1. Nb (110) contact to monolayer WS$_2$: ML-r2SCAN+rVV10 with HSE06 band edges (remark: this method failed a lab check) n-SBH 0.78 eV
2. monolayer phosphorene on Tl(10-10): ML-r2SCAN+rVV10 with HSE06 band edges (remark: this method failed a lab check) n-SBH 0.31 eV
3. Au (111) contact to monolayer WSi$_2$N$_4$: ML-r2SCAN+rVV10 with HSE06 band edges (remark: this method failed a lab check) n-SBH 1.56 eV
4. Ta (110) contact to monolayer ZrS$_2$: ML-r2SCAN+rVV10 with HSE06 band edges (remark: this method failed a lab check) n-SBH 0.66 eV
5. PtTe$_2$ contact to monolayer MoSe$_2$: ML-r2SCAN+rVV10 with HSE06 band edges (remark: this method failed a lab check) n-SBH 0.62 eV
6. monolayer MoSSe (Se side down) on NbSe2: ML-r2SCAN+rVV10 with HSE06 band edges (remark: this method failed a lab check) n-SBH 1.73 eV
7. TaN (110) contact to monolayer BiOBr: ML-r2SCAN+rVV10 with HSE06 band edges (remark: this method failed a lab check) n-SBH -0.52 eV
8. Y (0001) contact to monolayer SnS: ML-r2SCAN+rVV10 with HSE06 band edges (remark: this method failed a lab check) n-SBH 0.91 eV
9. Ir (110) contact to monolayer ZrNCl: ML-r2SCAN+rVV10 with HSE06 band edges (remark: this method failed a lab check) n-SBH 0.12 eV
10. Ti$_3$C$_2$Cl$_2$ contact to monolayer MoSSe (S side down): ML-r2SCAN+rVV10 with HSE06 band edges (remark: this method failed a lab check) n-SBH 0.31 eV
11. NbSe$_2$ contact to monolayer BiOI: ML-r2SCAN+rVV10 with HSE06 band edges (remark: this method failed a lab check) n-SBH 0.89 eV
12. ZrN (100) contact to monolayer α-In$_2$Se$_3$ (tetrahedral In down): ML-r2SCAN+rVV10 with HSE06 band edges (remark: this method failed a lab check) n-SBH -0.02 eV